Within ML-DFT (r2SCAN), YScIn in P63/mmc is found to have an interband imaginary permittivity ε″ at 1.25 eV of 27.

Pd₈Mg₂B in C2/m was studied in ML-DFT (r2SCAN), where its interband imaginary permittivity ε″ at 1.25 eV equals 29.

Ba2InSi3Pt3 in P4/nmm was studied in ML-DFT (r2SCAN), where its interband imaginary permittivity ε″ at 1.25 eV equals 24.

Within ML-DFT (r2SCAN), MgAl₆B₃ in Cm is found to have an interband imaginary permittivity ε″ at 1.25 eV of 46.

Within ML-DFT (r2SCAN), Y₃Cu₂Ge₃ in Cmcm is found to have an interband imaginary permittivity ε″ at 1.25 eV of 21.

Within ML-DFT (r2SCAN), Ba8Pr6Er3Sc4 in Pm is found to have an interband imaginary permittivity ε″ at 1.25 eV of 28.

Sr2NiAl in R3m was studied in ML-r2SCAN+rVV10, where its interband imaginary permittivity ε″ at 1.25 eV equals 14.

ZrTiNiAu₇ in Cm was studied in ML-DFT (r2SCAN), where its interband imaginary permittivity ε″ at 1.25 eV equals 28.

Y₃HoAg₄Ge₄ in P4̄m2 was studied in ML-DFT (r2SCAN), where its interband imaginary permittivity ε″ at 1.25 eV equals 23.

Hf₂AgRh in Pmma was studied in ML-DFT (r2SCAN), where its interband imaginary permittivity ε″ at 1.25 eV equals 28.

Pd₈CuGa₂ in Immm was studied in ML-DFT (r2SCAN), where its interband imaginary permittivity ε″ at 1.25 eV equals 35.

Ni₂TiIn in Fm3̄m was studied in ML-DFT (r2SCAN), where its interband imaginary permittivity ε″ at 1.25 eV equals 19.